Task: estimate the ML-r²SCAN+SOC result for CoSbAs in P2_1/c.
Answer: VB spin splitting 0.00 meV

Task: estimate the ML-r²SCAN+SOC result for Na5PPo in P4/mmm.
Answer: VB spin splitting 0.00 meV

Task: estimate the ML-r²SCAN+SOC result for RbZnF3 in Cmcm.
Answer: VB spin splitting 0.00 meV

Q: What does ML-r²SCAN+SOC give for CsRbSn2As2 in Cmmm?
A: The VB spin splitting is 0.00 meV.

Q: What does ML-r²SCAN+SOC give for RbAgGa2Br8 in P-3?
A: The VB spin splitting is 0.00 meV.

Q: What does ML-r²SCAN+SOC give for SrSc2Se4 in Pm-3?
A: The VB spin splitting is 0.00 meV.

Q: What does ML-r²SCAN+SOC give for LaAu3S3 in I-4?
A: The VB spin splitting is 21.97 meV.

Q: What does ML-r²SCAN+SOC give for La4Y3InO12 in P-1?
A: The VB spin splitting is 0.00 meV.

Q: What does ML-r²SCAN+SOC give for CaSe3 in Pc?
A: The VB spin splitting is 7.17 meV.

Task: estimate the ML-r²SCAN+SOC result for BiCoSeO6 in P-31c.
Answer: VB spin splitting 0.00 meV

Task: estimate the ML-r²SCAN+SOC result for Hg2Sb3Br in C2/c.
Answer: VB spin splitting 0.00 meV

Q: What does ML-r²SCAN+SOC give for Rb2Ga4O7 in P-31m?
A: The VB spin splitting is 0.00 meV.

Q: What does ML-r²SCAN+SOC give for Cs3Cu3P2 in R-3m?
A: The VB spin splitting is 0.00 meV.

Q: What does ML-r²SCAN+SOC give for RbNa2TlCl6 in R3?
A: The VB spin splitting is 16.15 meV.

Q: What does ML-r²SCAN+SOC give for K3TcH8 in I-42m?
A: The VB spin splitting is 0.04 meV.

Task: estimate the ML-r²SCAN+SOC result for RbBa3NbO6 in R-3c.
Answer: VB spin splitting 0.00 meV

Q: What does ML-r²SCAN+SOC give for LaPSe4 in P2_1/c?
A: The VB spin splitting is 0.00 meV.

Q: What does ML-r²SCAN+SOC give for FrLi3SeS in P3m1?
A: The VB spin splitting is 0.04 meV.

Q: What does ML-r²SCAN+SOC give for Ca4V2Se5S5 in P2_1/c?
A: The VB spin splitting is 0.00 meV.

Q: What does ML-r²SCAN+SOC give for SrCa6Pd3O12 in P1?
A: The VB spin splitting is 3.42 meV.

Task: estimate the ML-r²SCAN+SOC result for NaGa3 in I-4m2.
Answer: VB spin splitting 16.90 meV

Q: What does ML-r²SCAN+SOC give for Ca3GeF2 in Cmcm?
A: The VB spin splitting is 0.00 meV.

Q: What does ML-r²SCAN+SOC give for Ru2AsP3 in Pm?
A: The VB spin splitting is 15.22 meV.

Task: estimate the ML-r²SCAN+SOC result for Cs2NiClF3 in Immm.
Answer: VB spin splitting 0.00 meV